Formula, Method, Remark, Ideal work of separation (W_sep) [J/m2]
RuSb2(010) with an In(101) overlayer, ML-r2SCAN+rVV10, this method failed a lab check, 1.23
"TiO2(110) [P42/mnm] with a TaSb2(20-1) overlayer, fit 3", ML-r2SCAN+rVV10, this method failed a lab check, 0.58
GaAs(100) with an AlSb(110) overlayer, ML-r2SCAN+rVV10, this method failed a lab check, 1.14
"P6/mmm Li3N(10-10) on F-43m InP(100), fit 2", ML-r2SCAN+rVV10, this method failed a lab check, 1.39
ThSe(100) with a CoGa3(100) overlayer, ML-r2SCAN+rVV10, this method failed a lab check, 1.80
LaYO3(001) with an Y2C3(100) overlayer, ML-r2SCAN+rVV10, this method failed a lab check, 1.58
CaBr2(010) with a Cu(111) overlayer, ML-r2SCAN+rVV10, this method failed a lab check, 0.47
"GaAs(111)B with a NiB(111) overlayer, fit 2", ML-r2SCAN+rVV10, this method failed a lab check, 1.78
rhombohedral BaTiO3(11-20) with a Ni2Ge(101) overlayer, ML-r2SCAN+rVV10, this method failed a lab check, 1.13
Fd-3m LaRh2(111) on I4/mmm TaNi2(110), ML-r2SCAN+rVV10, this method failed a lab check, 3.26
CdGeAs2(110) with a ThTe(110) overlayer, ML-r2SCAN+rVV10, this method failed a lab check, 1.64
Pbcn W2C(101) on Fm-3m PbTe(100), ML-r2SCAN+rVV10, this method failed a lab check, 2.15
"R-3m Sb2Te2Se(0001) on Fd-3m Si(111), fit 3", ML-r2SCAN+rVV10, this method failed a lab check, 1.00
PtAl(100) with a PtGe2(010) overlayer, ML-r2SCAN+rVV10, this method failed a lab check, 2.22
α-W(110) with a monoclinic ZrO2(110) overlayer, ML-r2SCAN+rVV10, this method failed a lab check, 2.07
"InNbO4(010) with a cubic HfO2(110) overlayer, fit 2", ML-r2SCAN+rVV10, this method failed a lab check, 2.02
LaTaO4(001) with a SiSe2(010) overlayer, ML-r2SCAN+rVV10, this method failed a lab check, 0.30
Fm-3m ScAs(100) on F-43m BeTe(110), ML-r2SCAN+rVV10, this method failed a lab check, 0.37
I41/amd YSi2(103) on Pnma Cr3C(010), ML-r2SCAN+rVV10, this method failed a lab check, 4.31
TiSe2(0001) with a LiCl(100) overlayer, ML-r2SCAN+rVV10, this method failed a lab check, 0.25
C2/c Bi2Se3O10(100) on Fm-3m MgO(100), ML-r2SCAN+rVV10, this method failed a lab check, 0.48
Cmcm CsCuO(110) on P-421m BaTe3(101), ML-r2SCAN+rVV10, this method failed a lab check, 0.38
Sr3P2O8(01-12) with a rhombohedral LaAlO3(11-20) overlayer, ML-r2SCAN+rVV10, this method failed a lab check, 1.41
AlInAs2(001) [zincblende (100)] with a SrGa2Te4(010) overlayer, ML-r2SCAN+rVV10, this method failed a lab check, 0.68
La2O2Te(103) with a GaAs(100) overlayer, ML-r2SCAN+rVV10, this method failed a lab check, 0.87
TiSi2(001) [Fddd] with a PbClF(001) overlayer, ML-r2SCAN+rVV10, this method failed a lab check, 0.73
I-42d AgAlS2(101) on Fm-3m Na2Se(111), ML-r2SCAN+rVV10, this method failed a lab check, 0.56
ScVO4(100) with a Ni3Sn4(100) overlayer, ML-r2SCAN+rVV10, this method failed a lab check, 1.05
"Ag3Sn(001) with a BaNb7O9(001) overlayer, fit 3", ML-r2SCAN+rVV10, this method failed a lab check, 0.98
SiO2(101) [P41212] with an AlB2(10-11) overlayer, ML-r2SCAN+rVV10, this method failed a lab check, 2.20
La2SiO5(010) with a Re(10-11) overlayer, ML-r2SCAN+rVV10, this method failed a lab check, 1.38
CaHCl(001) with an In(101) overlayer, ML-r2SCAN+rVV10, this method failed a lab check, 0.25